Estimated by a model fitted to DFT

surrogate r²SCAN+rVV10 run on P-6m2 WC(10-10) on P-3m1 MgAl2C2(0001) (remark: this method failed a lab check: work of separation) finished: work per unit area to separate the interface into two free surfaces = 2.2 J/m^2
surrogate r²SCAN+rVV10 run on Pb(001) coating on Pt-terminated PtCoO2(0001) (remark: this method has passed no lab check, and failed one on pairs that react) finished: reversible work per unit area to separate the interface into two free surfaces = 3.4 J/m^2
surrogate r²SCAN+rVV10 run on CaHCl(001)/NiSi3P4(100) stack finished: work per unit area to separate the interface into two free surfaces = 0.3 J/m^2
surrogate r²SCAN+rVV10 run on NaN3(11-20)/CsCl(110) stack finished: work per unit area to separate the interface into two free surfaces = 0.4 J/m^2
surrogate r²SCAN+rVV10 run on P21/c MoO2(100) on Pbca ZnAs(001) (remark: this method failed a lab check: work of separation) finished: work per unit area to separate the interface into two free surfaces = 0.7 J/m^2
surrogate r²SCAN+rVV10 run on Fd-3m YPt2(110) on F-43m NdPdBi(110) (remark: this method failed a lab check: work of separation) finished: work per unit area to separate the interface into two free surfaces = 2.4 J/m^2
surrogate r²SCAN+rVV10 run on Nb3Te4(10-10)/Sb(0001) stack finished: work per unit area to separate the interface into two free surfaces = 0.7 J/m^2
surrogate r²SCAN+rVV10 run on R3m MoS2(0001) on Pm-3m KZnF3(100) finished: work per unit area to separate the interface into two free surfaces = 0.4 J/m^2